Properties predicted by machine learning for possibly hypothetical materials

1. RuCuBr₆ (P1̄, no. 2): ML-PBEsol+U highest polar longitudinal frequency 287 cm-1
2. TlMnCO₃F (P6̄c2, no. 188): ML-r2SCAN+U and HSE06 highest polar longitudinal frequency 1488 cm-1
3. ZnLi₂O₂ (P2, no. 3): ML-r2SCAN+U and HSE06 highest polar longitudinal frequency 717 cm-1
4. Rh₂PdAg₅F₁₅ (Cm, no. 8): ML-r²SCAN highest polar longitudinal frequency 601 cm-1